Throughout this document, values are a machine-learned model's estimates of what the named functional would produce, not calculations or measurements. Some random noise has been added.

For P replacing O complexed with Hf in an interstitial position in beta-Ga2O3 (#12), estimated HSE06 gives the binding energy (neutral defects, energy cost of separating the pair) as 1.6 eV.
In the estimated HSE06 description of N_i–Zr_Al in theta-aluminum oxide, the binding energy of the complex (positive = bound) for neutral defects is 5.1 eV.
Property: E_bind for neutral pair from neutral constituents (isolated defects minus complex); system: the platinum-tantalum pair (Pt_Ga–Ta_i) in CuAu-I ordered GaInAs2 (P-4m2, ordered alloy); estimated HSE06 value: about 1.9 eV.
The complex binding energy (neutral pair from neutral constituents, energy released on pairing) that estimated HSE06 assigns to the S_{i}–Hf_{Y} pair in C-type Y2O3 is about 3.7 eV.
Estimated HSE06 predicts the binding energy (positive if they attract) (between neutral defects) for the molybdenum interstitial next to the gold interstitial (Mo$_\text{i}$–Au$_\text{i}$) in rhombohedral lanthanum aluminate (R$\bar{3}$c) to be 2.90 eV.
For a F–H defect pair (F_{O}–Hᵢ) in ZnGaInO₄ (P2/m, monoclinic, chemically ordered alloy), the estimated HSE06 E_bind for neutral defects (energy cost of separating the pair) is 0.6 eV.
For a system consisting of P on the W sublattice next to one Pt atom in place of a host W atom in single-layer tungsten diselenide, the estimated HSE06 binding energy (drop in energy from two distant neutral defects to one neutral pair) is 1.4 eV.
Going by estimated HSE06, the complex binding energy for neutral defects (energy cost of separating the pair) for a pair made of Ta incorporated on the Si sublattice and C incorporated on the Si sublattice (Ta(Si)–C(Si)) in hafnon (HfSiO4) should be 0.8 eV.
For the binding energy (positive if they attract) (between neutral defects) for the (Cl_i–H_i) defect complex in zinc-blende aluminum arsenide (F-43m), the estimated HSE06 value is 2.2 eV.
